| crystal | symmetry | case | theory | remark | result |
|---|---|---|---|---|---|
| crystalline Nb3Mo/a-Al2O3 gate stack, with 7 O/nm² at the interface | - | - | ML-r²SCAN | a learned potential made the glass | unrelaxed W_sep 2.00 J/m^2 |
| BL FeTe | - | - | ML-r²SCAN+rVV10 | this method failed a lab check | interfacial work of separation 0.324 J/m^2 |
| BaLaMgRuO6 | Pc | - | ML-r²SCAN | - | bulk modulus B 147 GPa |
| NaAu2PSe4 | I222 | Sc on P's site | ML-r²SCAN+rVV10 with HSE06 band edges | further charges may be stable | charge-state transition level (0/+1) referenced to the VBM 0.13 eV |